BeCaO6Ti2 (Pmc21) | ML-DFT-HSE06 | electronic polarisability 14 Å³ per formula unit
As4Ge6In2La5Ti18 (I4/mcm) | ML-DFT-r2SCAN | resistivity times mean free path along worst axis 68 ×10⁻¹⁶ Ω m²
Cr3Mg8Pd10Sc14 (I4/mmm) | ML-DFT-r2SCAN | absorption of a small sphere in water (700 to 1350 nm) 5.9 μm²/μm³
F4OTl6 (P4/mnc) | ML-r²SCAN+rVV10 | distance to the next conduction band 0.3 eV
MgRh4Tm3(01-12) slab (R-3m) | ML-DFT-r2SCAN | tensile surface stress averaged over directions 1.7 N/m
FeSiRh3 (Pm) | ML-DFT-r2SCAN | interband ε2 (5 eV) 7.7
Al8Ga4MgO22S (P-1) | ML-DFT-r2SCAN | vibrational free energy (298 K) 73 meV/atom
Pmmn TaNi3(001) contact to P-4m2 InGaAs2(001) [zincblende (100)] | ML-r²SCAN+rVV10 with HSE06 band edges (remark: this method failed a lab check) | hole barrier 0.4 eV